Machine-learning estimates, not calculations

rhombohedral Ca2AsI (0001) on chalcopyrite AgAlTe2 (101) by ML-r²SCAN+rVV10 → W_sep 0.2 J/m2
tetragonal Y2BiO2 (001) on tetragonal HfSiS (001) by ML-r²SCAN+rVV10 → W_sep 1.78 J/m2
Ca (001)/MoB (110) by ML-r²SCAN+rVV10 (remark: this method has passed no lab check, and failed one on pairs that react) → W_sep 2.3 J/m2
rhombohedral Ca2PI (10-14) on cuprite Cu2O (110) by ML-r²SCAN+rVV10 → W_sep 1.62 J/m2